* cubic Ba2LuNbO6 [Fm-3m]: ML-r2SCAN meta-GGA bulk modulus 154 GPa
* In0.125Ga0.875As0.8125P0.1875/HgMgSe (Hg fraction 0.125) heterojunction, strained to InP (001): ML-HSE06+SOC (remark: this method failed a lab check) electron barrier from the first layer into the second 0.40 eV
* monoclinic La(N3)F2 [P21/m], temperature: 300 K: ML-r2SCAN meta-GGA isotopically pure lattice thermal conductivity 1.66 W/(m K)
* 6H SiC(0001)B on Fd-3m Ge(100): ML-r²SCAN+rVV10 with HSE06 band edges valence offset (film less substrate) -1.77 eV
* rhombohedral K3Ac3PaO8 [R-3m]: ML-HSE06 hybrid DFT predicted band gap 0.36 eV
* amorphous In63Pd29Bi8 oxide: ML-r2SCAN meta-GGA (remark: a learned potential made the glass) static dielectric constant 17.2
* YNi on a 6H-SiC(000-1) substrate: ML-r²SCAN with HSE06 band edges (remark: this method failed a lab check) electron barrier 1.53 eV
* cubic Si3B2N6 [I-43m]: ML-r2SCAN meta-GGA electronic permittivity 3.58
* monoclinic ZnSn2O6 [C2/c], vacancy on the O sublattice: ML-DD-RSH-CAM (remark: further charges may be stable) transition level above valence band (0/-1) 3.63 eV
* Pb(111) on In2O3(11−20) (corundum structure): ML-r²SCAN+rVV10 (remark: this method failed a lab check) work of separation 0.82 J/m²
* tetragonal SrTiPt2Al [I-4m2]: ML-r2SCAN meta-GGA plasma frequency 3.07 eV
* hexagonal Ni3GaTe2 [P63/mmc]: ML-DFT (PBEsol) resistivity at 300 K 20.9 μΩ cm